Sr2Cu2HfAs5 (C2/m, No. 12) / ML-r²SCAN / DFT+SOC formation energy -0.82 eV atom⁻¹